ScTa4V6Si2B4 [Amm2] by ML-r2SCAN → resistivity at 300 K 41 μΩ cm
NbTa$_{2}$ [R$\bar{3}$m] by ML-r2SCAN → resistivity at 300 K 26 μΩ cm